Surrogate-model predictions

With ML-estimated HSE06, we obtain for substitutional N on the O site directly beside interstitial F in anatase TiO2 a binding energy evaluated at the host's own trapped hole's level of -1.41 eV. Calculations on an extra, interstitial O atom beside Sc on the Zr site in monoclinic ZrO2 (P21/c) with ML-estimated HSE06 (remark: shallow levels aren't counted) yield a transition level above valence band (0/-1) of 1.3 eV.